Si0.96Mg0.04O0.07N1.26 glass by ML-r2SCAN with HSE06's shift (remark: a learned potential made the glass; this method failed a lab check) => predicted Eg (Tauc) 4.56 eV
La2O3–Nb2O5 glass (62 mol% La2O3, 38 mol% Nb2O5) by ML-r2SCAN with HSE06's shift (remark: a learned potential made the glass; this method failed a lab check) => predicted Eg (Tauc) 4.70 eV
WO3–MgO glass (81 mol% WO3, 19 mol% MgO) by ML-r2SCAN with HSE06's shift (remark: a learned potential made the glass; this method failed a lab check) => predicted Eg (Tauc) 4.16 eV
Al0.58Si0.42ON0.47 glass by ML-r2SCAN with HSE06's shift (remark: a learned potential made the glass; this method failed a lab check) => predicted Eg (Tauc) 5.23 eV
WO3–Bi2O3–TiO2 glass (57.5 mol% WO3, 14.9 mol% Bi2O3, 27.6 mol% TiO2) by ML-r2SCAN with HSE06's shift (remark: a learned potential made the glass; this method failed a lab check) => predicted Eg (Tauc) 3.90 eV
Si0.84Hf0.1Zr0.06O1.45N0.36 glass by ML-r2SCAN with HSE06's shift (remark: a learned potential made the glass; this method failed a lab check) => predicted Eg (Tauc) 4.70 eV
SnO2–In2O3–WO3 glass (54.7 mol% SnO2, 16.3 mol% In2O3, 29.1 mol% WO3) by ML-r2SCAN with HSE06's shift (remark: a learned potential made the glass; this method failed a lab check) => predicted Eg (Tauc) 3.42 eV
SiO2–Nb2O5–Al2O3 glass (75 mol% SiO2, 13.8 mol% Nb2O5, 11.2 mol% Al2O3) by ML-r2SCAN with HSE06's shift (remark: a learned potential made the glass; this method failed a lab check) => predicted Eg (Tauc) 4.70 eV